Values estimated by a neural network (not calculations):

| Compound | Space group | Functional | Bulk modulus B [GPa] |
|---|---|---|---|
| orthorhombic ScSCl | Pmmn | ML-r²SCAN+rVV10 | 31.8 |
| orthorhombic Pt5Zn6 intermetallic | Cmmm | ML-r²SCAN | 179 |
| triclinic palladium yttrium tantalum oxide PdYTaO6 | P1 | ML-r²SCAN | 171 |
| orthorhombic Sn3Cr12Nb4Zr2Ge6C9 | Amm2 | ML-r²SCAN | 134 |
| trigonal gallium molybdenum oxide Ga2MoO6 | P-31m | ML-r²SCAN | 240 |
| tetragonal rubidium potassium thallium telluride RbKTl2Te4 | I422 | ML-r²SCAN+rVV10 | 20.1 |
| Zr2CdTl | Cmmm | ML-r²SCAN | 96 |
| hexagonal V4Ge2C | P-62m | ML-r²SCAN | 176 |